Task: estimate the ML-r²SCAN result for BaSr3Zn3H14(10-3) [P1, No. 1].
Answer: surface formation energy 0.44 J/m^2